Estimates, from a fitted model

# ML-estimated optical dielectric constant; ML-estimated melting point [K]; ML-estimated volume per atom [Å³]; ML-estimated bulk modulus B [GPa]
cubic PN (Pa-3): 5.8 894 13.0 72
BaCr0.6675F4Fe0.2225: 2.4 1243 15.0 56
BaGa2As2O7: 3.1 1279 16.6 49
La4Si3P2I4Cl6: 5.4 1033 30 28
Ga2(SeO3)3: 3.4 836 13.9 30
CrF6: 2.7 259 13.4 11
Cd1.9Zn0.1VO4: 4.7 1486 12.7 130
RbHfFeCl7: 3.0 838 27 18
F9K2Mg2Sm: 2.0 1206 14.1 59
NaP2O5: 2.4 840 12.6 39
GdCoO3: 6.4 2041 10.5 180
Al0.3Ga0.7P: 9 1747 20 90
Cd9As4P2: 15 1036 25 58
Ba9PdSe5S6: 5.0 1614 31 43
In5Te2Br11: 4.5 666 33 15
H0.95F0.05Br: 2.9 204 22 7.6
LiMnIrO4: 7.1 1330 10.5 110
LiZnF3: 2.1 1024 10.3 79
Rb3N: 5.0 573 44 10
MgTe0.8S0.2: 4.8 1448 30 44
P21/c LiNaCr2O7: 3.6 749 13.4 32
BrCl5: 3.7 189 29 6.7
BaAs3: 11 1245 28 35
SrMn2Cd3Sn3P8: 13 1069 22 60
Sr3Cd6Sb8Ga2: 15 1031 29 42
Ba9LaAl3P10: 8 1669 30 43
CdCr2Te4: 10 1277 27 59
Y0.63VBi0.37Te4: 14 1166 29 35
rhombohedral Ca2Cu2Fe12O22 (R-3m): 6.0 1619 10.6 180
Mg1.96Al0.04Si: 14 1315 21 55
Cs2Ni3S4: 5.3 1277 24 25
In0.02Bi1.98O3: 6.0 1154 16.6 58